Machine-learning estimates, not calculations

alpha-quartz GeO2, substitutional C on the Ge site immediately neighbouring the Mg-on-Ge substitution / estimated HSE06 (remark: shallow levels aren't counted) / CBM-referenced depth of ε(+1/0) 4.44 eV
wurtzite AlN (space group P63mc), Hf substituting for Al paired with a P_N substitution / ML-HSE06 (remark: shallow levels aren't counted) / 0/-1 thermodynamic level below the CBM 0.4 eV
Hf0.5Zr0.5O2 in hafnia's polar orthorhombic form, with Hf and Zr in alternate (001) planes, C on Zr's site next to La on Zr's site / ML-HSE06 (remark: shallow levels aren't counted) / 0/-1 level below the conduction band minimum 4.4 eV
wurtzite GaN, P on N's site next to interstitial Cu / ML-estimated HSE06 (remark: shallow levels aren't counted) / energy of the +2/+1 transition below the conduction band bottom 2.54 eV
c-BN, 1NN complex of Be at a site normally held by B with the Si_N substitutional defect / ML-estimated HSE06 (remark: shallow levels aren't counted) / depth of the +4/+2 level below the CBM 5.43 eV
monoclinic HfO2, nearest-neighbor pair of a P_O substitution and In replacing a Hf atom / ML-HSE06 (remark: shallow levels aren't counted) / +2/-2 thermodynamic level below the CBM 2.97 eV
zinc-blende ZnS, Sr on Zn's site next to interstitial Mn / estimated HSE06 (remark: shallow levels aren't counted) / CBM-referenced depth of ε(+1/0) 0.73 eV
β-Ga2O3, first-neighbour pair formed by an extra H atom between lattice sites and one Cr atom in an interstitial position / surrogate HSE06 (remark: shallow levels aren't counted) / transition level below conduction band (+4/+3) 3.17 eV
4H-SiC, Ti on Si's site next to interstitial C / surrogate HSE06 (remark: shallow levels aren't counted) / distance of the 0/-1 level below the conduction band 0.92 eV
zinc-blende GaP, extra Co atom between lattice sites next to Mo occupying one Ga site / ML-estimated HSE06 (remark: shallow levels aren't counted) / transition level below conduction band (0/-1) 0.21 eV
β-Si3N4, complex of Na at a Si site and a Sn_Si substitution / ML-estimated HSE06 (remark: shallow levels aren't counted) / E_C − ε(+1/0) 5.33 eV
zinc-blende GaAs, one Si atom in place of a host As atom directly beside the Sr_Ga substitutional defect / ML-predicted HSE06 (remark: shallow levels aren't counted) / charge transition level (-1/-2) below the conduction band minimum 0.51 eV